RbGdW$_2$O$_8$ (C2/m, no. 12)
functional: ML-DFT (r2SCAN)
total infrared intensity: 10841 km/mol

YAu$_2$Ge$_2$ (I4/mmm, no. 139)
functional: ML-r²SCAN+rVV10
atomisation energy per atom: 4.48 eV atom⁻¹

Cs$_2$HgSnSe$_4$ (C2/c, no. 15), vacant cesium site, in the growth regime where the defect forms most readily
functional: ML-r²SCAN with HSE06 band edges
remark: further charges may be stable
formation energy at the VBM for charge state -1: 1.67 eV

Ta13Si7B (Pmm2)
functional: ML-DFT (r2SCAN)
Im ε$_{inter}$ at ħω = 5 eV: 11.3

a-Se-Ag-Ga (35 at.% Ag and 20 at.% Ga, balance Se)
functional: ML-r²SCAN+rVV10
remark: a learned potential made the glass
mean coordination number: 4.8

Mg$_{10}$Si$_6$B (P$\bar{3}$1m, no. 162)
functional: ML-DFT (r2SCAN)
optical reflectivity R at 633 nm: 47.8 %

Ba5Ce8Be4O21 (I4/m)
functional: ML-r²SCAN+U
site magnetic moment (max.): 0.94 μ_B

BaAlSiN3 (P21)
functional: ML-DFT (r2SCAN)
maximum phonon gap: 28 1/cm